At the ML-r2SCAN+D4 level, the (0001) facet of CrS2 (space group #166) shows a surface energy of 0.14 J m-2.
At the ML-r²SCAN level, the (001) facet of CaPdIr2O6 (space group #65) shows a surface energy of 1.54 J m-2.
At the ML-r²SCAN level, the (010) facet of TaOs7C (space group #65) shows a surface energy of 2.80 J m-2.
At the ML-r2SCAN+rVV10 level, the (10-14) facet of Y4IrPd2 (space group #166) shows a surface energy of 1.29 J m-2.
At the ML-r²SCAN level, the (116) facet of Ti4MoIr3 (space group #139) shows a surface energy of 2.66 J m-2.
According to ML-r²SCAN, the (11-1) facet of NaCu2O4 (space group #13) has a surface energy of 0.38 J m-2.
At the ML-GGA-PBEsol level, the (10-1) facet of Y2NiTiO6 (space group #14) shows a surface energy of 1.42 J m-2.
According to ML-r²SCAN, the (103) facet of BiOF (space group #109) has a surface energy of 0.31 J m-2.